Q: What does ML-HSE06, on the structure from r²SCANh give for monoclinic Al₂InSb₃ (space group P2₁, No. 4)?
A: The electronic permittivity in HSE06 is 11.

Task: estimate the ML-r²SCANh result for SrCaSnO4 (space group Imma).
Answer: electronic permittivity 3.3

Task: estimate the ML-r2SCAN result for non-crystalline Si₂₉.₁Y₃Ti₁.₇O₆₆.₂ (remark: a learned potential made the glass).
Answer: formation energy -3.0 eV/atom

Q: What does ML-HSE06 + SOC give for the In₀.₁₂₅Ga₀.₈₇₅As₀.₈₁₂₅P₀.₁₈₇₅–GaAs₁₋ₓPₓ (x = 0.4375) heterointerface on AlAs₀.₅P₀.₅(110) (remark: this method failed a lab check)?
A: The hole barrier from the first layer into the second is 0.3 eV.

Q: What does ML-r²SCAN+rVV10 with HSE06 band edges give for CuI(112̄0) [P6₃mc] on Li₂O(111) [Fm3̄m]?
A: The valence offset (film less substrate) is 0.3 eV.

Task: estimate the ML-r²SCAN+rVV10 with HSE06 band edges result for a Ta(110) coating on zircon-structured YPO₄(100).
Answer: electron barrier 3.2 eV

Task: estimate the ML-r2SCAN result for amorphous aluminum silicon calcium oxynitride (Al0.64Si0.21Ca0.15O1.17N0.24) (remark: a learned potential made the glass).
Answer: static dielectric constant 9

Q: What does ML-r2SCAN give for crystalline W3HfN4 on amorphous ZrO2 with 2 O/nm² between them (remark: a learned potential made the glass; this method failed a lab check)?
A: The effective work function is 4.0 eV.

Q: What does ML-r²SCAN with HSE06 band edges give for a MoIr/SiGe(110) Schottky junction (remark: this method failed a lab check)?
A: The electron barrier is 0.7 eV.

Q: What does ML-r²SCAN+rVV10 give for bilayer Pt(OH)2 (remark: this method failed a lab check)?
A: The work of separation is 0.72 J/m².

Task: estimate the ML-r²SCAN+rVV10 with HSE06 band edges result for AgBr(100) [Fm3̄m] on BeO(112̄0) [P6₃mc], lattice match 2.
Answer: valence offset (film less substrate) 2.6 eV

Task: estimate the ML-r²SCAN+rVV10 with HSE06 band edges result for BaZnO₂(011̄2) [P3₁21] on Si₃Ge(110) [P4̄m2] [diamond structure (100)].
Answer: valence offset (film less substrate) -2.7 eV

Q: What does ML-r2SCAN give for non-crystalline Zn₂₈.₈Ge₇.₇Sn₆.₄O₅₇.₁ (remark: a learned potential made the glass)?
A: The static dielectric constant is 13.

Q: What does ML-r2SCAN give for orthorhombic InLa₂O (space group Cmcm, No. 63)?
A: The plasma energy in r2SCAN is 2.7 eV.

Task: estimate the ML-r²SCAN+rVV10 result for non-crystalline La₁₈.₅Y₁₂.₃Ti₇.₇O₆₁.₅ (remark: a learned potential made the glass).
Answer: formation energy -3.7 eV/atom

Task: estimate the ML-r²SCAN+rVV10 result for CoF₂(100) [P4₂/mnm]/ZnTe(111)B [F4̄3m] (remark: this method failed a lab check).
Answer: work of separation 0.5 J/m²

Task: estimate the ML-r²SCAN+rVV10 with HSE06 band edges result for RuAs₂(001) [Pnnm] on GeS(001) [Pnma], lattice match 2.
Answer: valence offset (film less substrate) 0.1 eV

Task: estimate the ML-r2SCAN result for non-crystalline germanium-arsenic-selenium (45 at.% Ge, 32 at.% As and 23 at.% Se) (remark: a learned potential made the glass).
Answer: static dielectric constant 21

Q: What does ML-r²SCAN+rVV10 give for CuAl(001) [C2/m]/MgTe(112̄0) [P6₃mc] (remark: this method failed a lab check)?
A: The work of separation is 1.0 J/m².

Q: What does ML-HSE06 + SOC give for In0.375Al0.25Ga0.375As/InP on AlAs0.625Sb0.375(110) (remark: this method failed a lab check)?
A: The hole barrier from the first layer into the second is 0.3 eV.

Task: estimate the ML-r²SCAN+rVV10 result for non-crystalline Sr₂₁.₆Si₁₈.₇B₇.₇O₁₅.₁N₃₆.₉ (remark: a learned potential made the glass).
Answer: formation energy -1.8 eV/atom

Task: estimate the ML-PBEsol result for the (001) monoclinic Y₈C₃As₂ surface (space group C2/m, No. 12).
Answer: work function 3.5 eV

Q: What does ML-r2SCAN give for Li/N site exchange in orthorhombic Ti₄Ta₃Li₂N₆ (space group Fmm2, No. 42) (charge: 0)?
A: The energy to exchange two nearby atoms is 3.5 eV.

Q: What does ML-HSE06 + SOC give for the AlₓGa₁₋ₓSb (x = 0.625)–In₀.₁₈₇₅Al₀.₈₁₂₅As₀.₁₂₅Sb₀.₈₇₅ heterointerface on In₀.₅Al₀.₅As(110) (remark: this method failed a lab check)?
A: The hole barrier from the first layer into the second is 0.1 eV.

Q: What does ML-r²SCAN+rVV10 give for the (110) orthorhombic MgCs₂Te₂ surface (space group Cmc2₁, No. 36)?
A: The surface energy is 0.3 J/m².

Q: What does ML-r2SCAN give for amorphous Y57Sc29Si14 oxide (remark: a learned potential made the glass)?
A: The formation energy is -3.5 eV/atom.

Task: estimate the ML model of the study of a defect (r²SCAN+rVV10, against HSE06's band edges) result for Sn on Ga's site in Ga7Te10 (space group R32) (remark: further charges may be stable).
Answer: defect's formation energy in mid-gap, under the growth that favours it 0.7 eV

Task: estimate the ML-r²SCAN+rVV10 result for tetragonal ordered ZrSiTe₀.₅S₀.₅ (space group P4mm, No. 99).
Answer: mean linear thermal expansion at 300 K 10 ppm/K

Q: What does ML-r2SCAN give for monoclinic AgLi₃P₄Se₈ (space group C2/c, No. 15)?
A: The predicted band gap is 1.4 eV.

Q: What does ML-r²SCAN with HSE06's shift give for non-crystalline Al₂₂.₂Hf₁₉.₇O₂₉.₁N₂₉.₁ (remark: a learned potential made the glass; this method failed a lab check)?
A: The predicted Tauc gap is 3.7 eV.

Task: estimate the ML-r²SCAN+rVV10 result for amorphous Sb25Se57Te18 (remark: a learned potential made the glass).
Answer: formation energy -0.1 eV/atom

Q: What does ML-HSE06 give for the (210) orthorhombic Ga₃PSe₃ surface (space group Pmn2₁, No. 31) (from the bulk band edges)?
A: The ionization potential is 6.0 eV.